Cu₂SiS₃ [#82]
functional: ML-DFT (r2SCAN)
shear modulus: 39.7 GPa